Values estimated by a neural network for possibly hypothetical materials

BeSiN2 (space group Pna21), P on N's site / ML-r²SCAN with HSE06 band edges (remark: further charges may be stable) / E(0/-1) - E_VBM 5.96 eV
NdCuS2 (space group Pnma), Nd on Cu's site / ML-DD-RSH-CAM (remark: further charges may be stable; 4f levels left out) / E(0/-1) - E_VBM 2.76 eV
Y2Th4SnSe12 (yttrium thorium tin selenide) (space group C2/m), missing Sn atom (v_{Sn}) / ML-r²SCAN with HSE06 band edges (remark: further charges may be stable) / E(0/-1) - E_VBM 0.33 eV
Ga2GeSe (space group I-42d), Ge-on-Ga antisite (Ge_{Ga}) / ML-HSE06 hybrid DFT (remark: further charges may be stable) / E(0/-1) - E_VBM 1.27 eV